{"compound": "non-crystalline Ge21Si38S41", "method": "ML-r2SCAN with HSE06's shift", "remark": "a learned potential made the glass; this method failed a lab check", "estimated band gap energy by the Tauc method [eV]": 1.4}
{"compound": "LiSrB3Se6", "space_group": "Cc", "method": "ML-r2SCAN", "static dielectric constant κ": 8}
{"compound": "potassium cerium yttrium sulfide K4CeY3S8", "space_group": "No. 166", "method": "ML-HSE06", "estimated Eg [eV]": 2.8}
{"compound": "barium copper niobium oxide BaCuNb2O7", "space_group": "No. 164", "method": "ML-HSE06", "estimated Eg [eV]": 3.3}
{"compound": "CuZn(110) on Nb2C(01−12)", "method": "ML-r2SCAN+rVV10", "remark": "this method failed a lab check", "interfacial work of separation [J m⁻²]": 3.1}
{"compound": "silver gadolinium rhenium oxide AgGd4ReO10", "space_group": "No. 2", "system": "(011) slab", "method": "ML-r2SCAN", "ionization potential (IP) [eV]": 5.5}
{"compound": "a-SiO2/AlO_x/a-HfO2", "method": "ML-r2SCAN", "remark": "a learned potential made the glass; this method failed a lab check; the HfO2 is largely crystalline", "ΔVth [V]": 0.20}
{"compound": "Sr5P21Pt8Au3", "space_group": "C2/m", "method": "ML-r2SCAN", "remark": "without LO-TO splitting", "highest optical phonon frequency at Γ [1/cm]": 510}
{"compound": "junction between Al0.0625Ga0.9375As0.25Sb0.75 and In0.1875Al0.8125As on a (001) In0.8125Ga0.1875As substrate", "method": "ML-HSE06 + SOC", "remark": "this method failed a lab check", "conduction band step from Al0.0625Ga0.9375As0.25Sb0.75 to In0.1875Al0.8125As [eV]": 0.1}
{"compound": "manganese scandium oxide Mn3ScO6", "space_group": "No. 206", "system": "(111) slab", "method": "ML-r2SCAN", "ionization potential (IP) [eV]": 5.5}
{"compound": "ordered Hf0.25Ti0.75N (10-10) surface", "space_group": "No. 194", "method": "ML-RPBE", "energy of hydrogen adsorption with the revised Perdew–Burke–Ernzerhof (RPBE) functional [eV]": -0.7}
{"compound": "bismuth magnesium zirconium oxide Bi2MgZrO6", "space_group": "No. 14", "system": "magnesium vacancy hopping, ion charge: 2, path: the easiest", "method": "ML-HSE06 on a learned potential's paths", "activation energy for migration [eV]": 2.9}
{"compound": "LaRh2 in contact with GaAs(001)", "method": "ML-r2SCAN with HSE06 band edges", "remark": "this method failed a lab check", "n-type Schottky barrier [eV]": 0.4}
{"compound": "O in Cu at 500 K", "method": "ML-r2SCAN", "segregation free energy at grain boundaries (ΔF_seg) [eV]": -0.9}
{"compound": "magnesium gallium rhodium oxide Mg4Ga7RhO16", "space_group": "No. 166", "method": "ML-HSE06", "estimated Eg [eV]": 3.9}
{"compound": "Sr(IO3)2", "space_group": "No. 205", "system": "oxygen self-interstitial", "method": "ML-HSE06", "remark": "further charges may be stable", "ε(0/-1) − Ev [eV]": 2.7}